Learned estimates of DFT results for materials that may not exist (not first-principles results).

According to ML-DFT-r2SCAN, PdMnTi2 in P4/mmm has a predicted electronic band gap of 0.0 eV. At the ML-r2SCAN+rVV10 with HSE06 band edges level, the tantalum diboride (0001)/InGaSb2 (112) [zincblende (110)] interface (remark: this method failed a lab check) shows a barrier height ΦBn of -0.1 eV.